# Estimates from a network trained on simulations for known or invented materials (not calculations)

crystal & space group & functional & estimated band gap [eV] \\
\hline
orthorhombic SnTl2TeS2 & Cmcm & ML-DFT-HSE06 & 1.23 \\
tetragonal Nb2BaNaO6 & P4/mmm & ML-DFT-HSE06 & 0.00 \\
cubic TcCsO4 & P213 & ML-PBE0 & 6.28 \\
triclinic Be6Cd27Tl2S35 & P1 & ML-DFT-HSE06 & 1.05 \\
tetragonal AlMgCe3S7 & I-42d & ML-G0W0 with spin-orbit coupling & 2.81 \\
Ba3Cr2FeO9 & Ama2 & ML-DFT-HSE06 & 1.90 \\
tetragonal Cd2LiBS4 & I-4 & ML-DFT-HSE06 & 3.32 \\
monoclinic VK2SbS5 & P21/m & ML-DFT-HSE06 & 2.25 \\
monoclinic Cd6Mg3SrBa2S12 & C2/c & ML-HSE06+D3 & 2.97 \\
trigonal VIrNiS6 & P-31c & ML-DFT-HSE06 & 0.00 \\
tetragonal CdMgTe2 & I-42d & ML-DD-r2SCANH with spin-orbit coupling & 2.72 \\
orthorhombic ZrZnSr2S5 & Cmc21 & ML-DFT-HSE06 & 1.80 \\